According to ML-r2SCAN meta-GGA, BaLa2Ni4Ir2 [C2/m] has a R(650 nm) of 55.2 %. At the ML-r2SCAN meta-GGA level, Ca3Sc10Ni4B3Ru3 [#38] shows a R(650 nm) of 52.5 %. According to ML-r2SCAN meta-GGA, ZrO [P63/mmc] has a R(650 nm) of 47.6 %. At the ML-r2SCAN meta-GGA level, La8Sc8In3Si9Au12 [#160] shows a R(650 nm) of 51.2 %. According to ML-r2SCAN meta-GGA, Ga2PtLa8 [#12] has a R(650 nm) of 64.1 %. According to ML-r2SCAN meta-GGA, Ca3Mg12Cu12GeAu2 [#139] has a R(650 nm) of 80.0 %. According to ML-r2SCAN meta-GGA, Ba3V4Sn36Pd18Au6 [I-4] has a R(650 nm) of 60.7 %. According to ML-r2SCAN meta-GGA, WY6Se5 [#12] has a R(650 nm) of 34.5 %. At the ML-r2SCAN meta-GGA level, Ir2InTi6 [#189] shows a R(650 nm) of 56.7 %. According to ML-r2SCAN meta-GGA, Ca4B4Pd5Pt5 [P-62m] has a R(650 nm) of 54.4 %. According to ML-r2SCAN meta-GGA, Zn3RuAl4 [#123] has a R(650 nm) of 66.3 %. According to ML-r2SCAN meta-GGA, Ta9ScY4La2 [#65] has a R(650 nm) of 56.8 %. According to ML-r²SCAN+rVV10, Sr3GeN [Pm-3m] has a R(650 nm) of 14.3 %. At the ML-r²SCAN+rVV10 level, SnBa2As2 [#127] shows a R(650 nm) of 41.5 %. According to ML-r2SCAN meta-GGA, Ga4ZnMn3Y2 [#115] has a R(650 nm) of 53.8 %. According to ML-r²SCAN+rVV10, Ni3CoEuSr3Sb8 [#217] has a R(650 nm) of 49.8 %.